Learned estimates of DFT results for known or invented materials (not first-principles results)

Cd2Sr2NaSb3 [Pnma]
functional: ML-r2SCAN+rVV10
effective mass of a hole (m*h): 0.3 m0

amorphous Si0.84N0.03H0.13 (mass density 2.195 g cm⁻³)
functional: ML-r2SCAN meta-GGA
remark: a learned potential made the glass
static dielectric constant: 15

GaTi4S8 [C2/m], (20-1) surface
functional: ML-RPBE
RPBE adsorption energy of O: 0.5 eV

Cu2Mg4Y (1 0 0) [P4_2/mnm]
functional: ML-r2SCAN meta-GGA
surface formation energy: 1.1 J/m2

Na2Si2S5 [Cmcm], Si antisite on the Na site (SiNa)
functional: ML-r2SCAN with HSE06 band edges
remark: further charges may be stable
(+1/0) donor level above the valence band: 2.4 eV

W4PbO9 [C2]
functional: ML-r2SCAN meta-GGA
remark: without LO-TO splitting
highest phonon wavenumber at q = 0 (without LO–TO splitting): 843 1/cm

Ga8As7N [F-43m], neutral missing N atom (VN), N-rich regime
functional: ML-r2SCAN meta-GGA
E_f: 1.6 eV

BiAl0.5Sc0.5O3/SrSnO3 on BiAl0.5Sc0.5O3(001)
functional: an ML model of a dielectric-dependent hybrid+SOC
remark: this method failed a lab check
CBO (SrSnO3 − BiAl0.5Sc0.5O3): -0.2 eV

AmFr3Sb2O6 [P-1], Sb antisite on the Am site (SbAm), at the chemical potential limit most favorable to the defect
functional: ML-r2SCAN with HSE06 band edges
remark: further charges may be stable
formation energy with the Fermi level at midgap: 1.0 eV

Ti3Rh5 on GaP(110)
functional: ML-r2SCAN with HSE06 band edges
remark: this method failed a lab check
barrier height ΦBn: 1.2 eV

HgPbSe2 [R-3m]
functional: ML-HSE06 hybrid DFT
estimated band gap Eg: 0.2 eV

Tl2Rb3CsBr6 [C2/m]
functional: ML-HSE06 hybrid DFT
estimated band gap Eg: 4.6 eV

amorphous Mg53Al26Si11Ti10 oxide
functional: an ML model of a learned potential
density (d): 3.0 g/cm^3

Pt2KB (0 0 1) [P4/mmm]
functional: ML-r2SCAN meta-GGA
surface formation energy: 0.4 J/m2

amorphous SiO2/HfO2 with an oxide layer of 75% P and 25% Ta
functional: ML-r2SCAN meta-GGA
remark: a learned potential made the glass; this method failed a lab check; the HfO2 is largely crystalline
threshold voltage shift: -0.52 V

NpOCl3 [P42/mnm], (201) surface
functional: ML-r2SCAN meta-GGA
ionization potential: 7.5 eV